Surrogate-model predictions

We ran surrogate HSE06 on the Mg_Hf substitutional defect immediately neighbouring the P_O substitutional defect in polar orthorhombic HfO2 (Pca21) (remark: shallow levels aren't counted) and found that its ε(+3/+1) above the valence band maximum is 2.64 eV.